Estimated by a model fitted to DFT

Crystal & Space group & System & Theory & Result \\
\hline
monoclinic HfO$_{2}$ & No. 14 & indium-beryllium pair (In$_{\mathrm{Hf}}$–Be$_{\mathrm{i}}$) & ML-estimated HSE & association energy for In$_{\mathrm{Hf}}$′ + Be$_{\mathrm{i}}^{••}$ → (In$_{\mathrm{Hf}}$-Be$_{\mathrm{i}}$)$^{•}$ (positive means attraction) 0.84 eV \\
4H-SiC & - & gallium-for-silicon substitution paired with a vanadium-for-silicon substitution & estimated HSE & association energy for neutral defects (positive means attraction) 1.47 eV \\
alpha-Al2O3 & R-3c & Be on Al's site next to Ti on Al's site & estimated HSE & association energy for Be$_{\mathrm{Al}}$′ + Ti$_{\mathrm{Al}}^{•}$ → (Be$_{\mathrm{Al}}$-Ti$_{\mathrm{Al}}$)$^{×}$ (positive means attraction) 0.77 eV \\
monoclinic ZrO2 & P21/c & Ta on Zr's site next to W on Zr's site & surrogate HSE & association energy for Ta$_{\mathrm{Zr}}^{•}$ + W$_{\mathrm{Zr}}^{••}$ → (Ta$_{\mathrm{Zr}}$-W$_{\mathrm{Zr}}$)$^{•••}$ (positive means attraction) -0.18 eV \\